Neural-network predictions for real and hypothetical materials (not simulated directly)

We ran ML-r²SCAN+rVV10 with HSE06 band edges on single-layer SnSe2 in contact with NbN (100) (remark: this method failed a lab check) and found that its n-type barrier height is 0.02 eV.